At the ML-r2SCAN+rVV10 with HSE06 band edges level, rhombohedral indium fluoride (0001) with a fcc platinum (110) overlayer (remark: this method failed a lab check) shows an n-SBH of 1.75 eV.
According to ML-r²SCAN, Ti2Ta2Zr2O13 in No. 15 has a predicted electronic band gap of 3.34 eV.
According to ML-r2SCAN+rVV10, C15H12CdN4O4 in P-1 has a predicted electronic band gap of 3.12 eV.
At the ML-r²SCAN level, RbZn2P3 in Cc shows a mean κ_lat at 300 K with no phonon–isotope scattering (r2SCAN phonon BTE) of 1.92 W/mK.
According to ML-r2SCAN+rVV10, BL Sr2CoO2Br2 (remark: this method failed a lab check) has an energy per unit area required to separate the layers of 0.334 J/m².
At the ML model of a dielectric-dependent hybrid + SOC level, the La0.5Bi0.5AlO3–silver tantalate heterointerface, pseudomorphic on LSAT(001) (remark: this method failed a lab check) shows a valence band offset ΔE_v (positive if lower in AgTaO3) of -0.52 eV.
At the ML-r2SCAN with HSE06 band edges level, lanthanum dicarbide on top of aluminum arsenide (001) (remark: this method failed a lab check) shows an n-SBH of 0.55 eV.
According to ML-r2SCAN+rVV10, bcc tungsten (111) deposited on orthorhombic tantalum(V) nitride (110) (remark: this method failed a lab check) has a work per unit area to separate the interface into two free surfaces of 3.23 J/m².